Surrogate-model predictions

Formula & Space group & System & Theory & Result \\
\hline
wurtzite AlN & - & Zr-on-Al substitution as a nearest neighbour of the Ag_Al substitutional defect & ML-estimated HSE06 & binding energy of the pair in charge state +1 0.3 eV \\
α-Al2O3 & - & F at a site normally held by O and Sc substituting for Al side by side & ML-estimated HSE06 & energy gain upon F_O(-1) + Sc_Al(-2) → F_O–Sc_Al(-3) 2.08 eV \\
monoclinic ZrO2 & P21/c & substitutional Zn on the Zr site next to the W_Zr substitutional defect & surrogate HSE06 & binding energy (positive if they attract) (W_Zr(+2) + Zn_Zr(-2) → W_Zr–Zn_Zr(0)) 1.18 eV \\
polar orthorhombic HfO2 & Pca21 & Hf occupying one O site as a nearest neighbour of the Te-on-O substitution & ML-HSE06 & binding energy (positive if they attract) (between neutral defects) 1.23 eV \\